A fitted model's guesses (not simulated directly)

Compound  Symmetry  Method  Shear modulus of elasticity [GPa]
Sb4AuAg2  Immm  ML-r2SCAN  19.1